Learned estimates of DFT results:

crystal, space group, system, theory, result
As2 Ga1 K1 Mg1, No. 14, -, ML-r²SCAN, "isotropic average of the lattice thermal conductivity tensor at 300 K without isotopic disorder (phonon Boltzmann equation, r2SCAN meta-GGA) 2.79 W m-1 K-1"
Ca1 Sc2 Se4, No. 63, calculated at 300 K, ML-r²SCAN, lattice contribution to thermal conductivity in the isotopically pure limit 2.46 W m-1 K-1
Mg2 O8 Pt3, No. 12, temperature: 300, ML-r²SCAN, "isotropic average of the lattice thermal conductivity tensor at 300 K without isotopic disorder (phonon Boltzmann equation, r2SCAN meta-GGA) 26.6 W m-1 K-1"
BaZnB2O5, C2, at 300 K, ML-r²SCAN, lattice contribution to thermal conductivity in the isotopically pure limit 2.55 W m-1 K-1
S2 Sc2 Se1, No. 71, temperature: 300, ML-r2SCAN+rVV10, "isotropic average of the lattice thermal conductivity tensor at 300 K without isotopic disorder (phonon Boltzmann equation, r2SCAN meta-GGA) 10.4 W m-1 K-1"
Cd2 Ge1 P4 Sn1, No. 82, calculated at 300 K, ML-r²SCAN, lattice contribution to thermal conductivity in the isotopically pure limit 14.7 W m-1 K-1
Ge3 Mg2 S18 Si3 Zn16, No. 8, calculated at 300 K, ML-r2SCAN+rVV10, lattice contribution to thermal conductivity in the isotopically pure limit 9.3 W m-1 K-1
Hg6PdRu2F24, P3, at 300 K, ML-r²SCAN, lattice contribution to thermal conductivity in the isotopically pure limit 0.76 W m-1 K-1
Zn3MnS4, P-43m, at 300 K, ML-r²SCAN, lattice contribution to thermal conductivity in the isotopically pure limit 23.8 W m-1 K-1
La2 O7 Sb1 Y1, No. 74, calculated at 300 K, ML-r2SCAN+U, lattice contribution to thermal conductivity in the isotopically pure limit 2.77 W m-1 K-1
CeOI2, P63/mmc, -, ML-r2SCAN+rVV10, "isotropic average of the lattice thermal conductivity tensor at 300 K without isotopic disorder (phonon Boltzmann equation, r2SCAN meta-GGA) 3.4 W m-1 K-1"
Mg6 O13 Pd3 V1, No. 123, calculated at 300 K, ML-r²SCAN, lattice contribution to thermal conductivity in the isotopically pure limit 17.0 W m-1 K-1
Hg1 Mn4 O13 Sn1 W1, No. 4, calculated at 300 K, ML-r2SCAN+U, lattice contribution to thermal conductivity in the isotopically pure limit 3.07 W m-1 K-1
B6 Ba3 O16 Si2, No. 2, calculated at 300 K, ML-r²SCAN, lattice contribution to thermal conductivity in the isotopically pure limit 3.5 W m-1 K-1
Al4 Cd1 O7, No. 15, -, ML-r²SCAN, "isotropic average of the lattice thermal conductivity tensor at 300 K without isotopic disorder (phonon Boltzmann equation, r2SCAN meta-GGA) 8.2 W m-1 K-1"
Cd3BeS4, P-43m, at 300 K, ML-r2SCAN+rVV10, lattice contribution to thermal conductivity in the isotopically pure limit 7.5 W m-1 K-1
Mg3 O6 W1, No. 206, calculated at 300 K, ML-r²SCAN, lattice contribution to thermal conductivity in the isotopically pure limit 5.3 W m-1 K-1
Na3 Se4, No. 43, calculated at 300 K, ML-r²SCAN, lattice contribution to thermal conductivity in the isotopically pure limit 0.62 W m-1 K-1
C17H18N2O2, No. 2, -, ML-r2SCAN+rVV10, "isotropic average of the lattice thermal conductivity tensor at 300 K without isotopic disorder (phonon Boltzmann equation, r2SCAN meta-GGA) 1.66 W m-1 K-1"
Ir1 Nb1 S4, No. 31, calculated at 300 K, ML-r2SCAN+rVV10, lattice contribution to thermal conductivity in the isotopically pure limit 18.3 W m-1 K-1
Ca2OsO4, Pbam, at 300 K, ML-r²SCAN, lattice contribution to thermal conductivity in the isotopically pure limit 10.4 W m-1 K-1
Al1 As1 O6 Sn1, No. 163, calculated at 300 K, ML-r²SCAN, lattice contribution to thermal conductivity in the isotopically pure limit 24.8 W m-1 K-1
B1 Be1 C1 Ca1 N1, No. 127, calculated at 300 K, ML-r²SCAN, lattice contribution to thermal conductivity in the isotopically pure limit 21.7 W m-1 K-1
LiBa2InTe3, P-3m1, at 300 K, ML-r2SCAN+rVV10, lattice contribution to thermal conductivity in the isotopically pure limit 1.35 W m-1 K-1